Surrogate-model predictions

| formula | symmetry | system | functional | result |
|---|---|---|---|---|
| 2H-MoS2 | P63/mmc | Fe on Mo's site next to a vacancy of S | ML-HSE06 hybrid DFT | pairing energy for neutral pair from neutral constituents (positive if bound) 0.09 eV |
| ZnO | - | Na–Cd defect pair (Na_Zn–Cd_Zn) | estimated HSE06 hybrid DFT | pairing energy for (Cd_Zn–Na_Zn)^× from Cd_Zn^• + Na_Zn′ (positive if bound) 0.57 eV |
| monoclinic HfO2 | P21/c | O–In defect pair (O_i–In_Hf) | ML-estimated HSE06 hybrid DFT | pairing energy for (In_Hf–O_i)^× from In_Hf′ + O_i^• (positive if bound) 0.57 eV |
| InP | - | S–Nb defect pair (S_P–Nb_In) | ML-HSE06 hybrid DFT | pairing energy for Fermi energy at the valence band edge (positive if bound) -0.93 eV |